ML-r²SCAN+rVV10 with HSE06 band edges predicts that ML PtS₂ contacted by Mo (111) (remark: this method failed a lab check) has an electron barrier of 1.74 eV.
ML-r²SCAN with hybrid band edges predicts that the interface between Ti₀.₆Ga₀.₄O₁.₈ and GaN (remark: a learned potential made the glass; this method failed a lab check) has an electron barrier of 1.04 eV.
ML-DFT-r2SCAN predicts that NiCo₆Ir (C2/m) has a predicted band gap of 0.00 eV.
ML-DFT-r2SCAN predicts that NdLu₇U₄O₂₄ (P4̄2m) (remark: without LO-TO splitting) has a top optical phonon of 727 cm⁻¹.
ML-DFT-r2SCAN predicts that ZrO₂ with a SiBa overlayer (remark: a learned potential made the glass; this method failed a lab check) has an effective work function of 3.56 eV.
ML-r²SCAN+rVV10 predicts that CuZn(110) surface (Pm3̄m) has a surface energy of 1.60 J/m².
ML-DFT-r2SCAN predicts that NaGaSi (P63/mmc) has a predicted band gap of 0.00 eV.
ML-DFT-r2SCAN gives MgHg₂S₃(133̄) surface (Cc) a surface energy of 0.37 J/m².
ML-DFT-HSE06 gives Sr₂NiTeO₆ (Fm3̄m) a predicted band gap of 3.64 eV.
ML-DFT-r2SCAN gives SiO₂ with a Sr₃Cr overlayer (remark: a learned potential made the glass) a unrelaxed work of separation of 3.06 J/m².
ML-DFT-r2SCAN gives YCoB(201) surface (P4/nmm) an adsorption energy of H2O by r2SCAN of -1.04 eV.
ML-HSE06 + spin-orbit coupling gives the junction between CdMgS (Cd content 75%) and InAlP (In content 37.5%), (001) orientation, at the in-plane lattice constant of GaAs (remark: this method failed a lab check) a hole barrier from the first layer into the second of -0.90 eV.
ML-r²SCAN+rVV10 predicts that tetragonal TaAs (001) on a trigonal La₂O₂S (0001) substrate (remark: this method failed a lab check) has a work of separation of 2.15 J/m².
ML-r²SCAN+rVV10 predicts that ZnCaS₂ (P4̄m2) (evaluated at temperature T = 300 K) has an isotopically pure lattice thermal conductivity of 5.9 W/(m K).
ML-r²SCAN+rVV10 predicts that Mg(OH)F (Pnma) has a hole mass of 3.05 m_e.
ML-DFT-HSE06 predicts that GdFe₂C₆O₁₃ (Pnma) has a predicted band gap of 3.01 eV.
ML-r²SCAN+rVV10 with HSE06 band edges predicts that ML PbI₂ contacted by Cu (111) (remark: this method failed a lab check) has an electron barrier of -0.14 eV.
ML-r²SCAN+rVV10 gives orthorhombic Ti₃B₄ (001) on an orthorhombic NiSi (001) substrate, fit 2 (remark: this method failed a lab check) a work of separation of 3.54 J/m².
ML-DFT-r2SCAN gives ZnAlTe₂ (I4̄2d) (temperature: 300) a mean lattice thermal conductivity with one isotope of each element at 300 K by the Boltzmann equation in r2SCAN of 10.8 W/(m K).
ML-r²SCAN, without spin-orbit coupling, over all directions predicts that NiNbO3 (P-1) has a mean electron mass of 3.8 electron masses.
ML-r²SCAN+rVV10 with HSE06 band edges predicts that a Pt (111)/LaAlO₃ (112̄0) stack has an electron barrier of 2.35 eV.
ML-DFT-PBEsol gives Mn₁₅V₂CuSi₃C₂ (P4/mbm) a bulk modulus of 247 GPa.
ML-DFT-r2SCAN gives HfSb(0001) surface (P6₃/mmc) a work function of 4.72 eV.
ML-r²SCAN+rVV10 predicts that monolayer SnO on TiC(100) has a unrelaxed work of separation of 0.77 J/m².
ML-r²SCAN+rVV10 gives a Fe (110)/YPO₄ (100) stack (remark: this method failed a lab check) a work of separation of 1.00 J/m².
ML-r²SCAN+rVV10 predicts that Zn₁₇Sb₂Te₇₄S₇ glass (remark: a learned potential made the glass) has a Young's modulus of 22.5 GPa.
ML-r²SCAN+rVV10 predicts that Ba₂Mg₁₇(0001) surface (R3̄m) has a surface energy of 0.76 J/m².
ML-r²SCAN+rVV10 predicts that MgGa₂SnAs₄(101) surface (I4̄2m) (from the bulk band edges) has an ionization potential of 4.98 eV.
ML-DFT-HSE06 gives Ba₃In₂O₅F₂(001) surface (I4/mmm) (from the bulk band edges) an ionization potential of 3.98 eV.
ML-DFT-r2SCAN gives Sr₃Pt₂O₇(100) surface (Cmcm) an ionization potential of 2.53 eV.
ML-PBEsol + spin-orbit coupling predicts that SrIr (Cmcm) has a resistivity at 300 K of 29.2 μΩ cm.
ML-DFT-HSE06 gives MgCuSiPtO₆ (C2) a predicted band gap of 3.05 eV.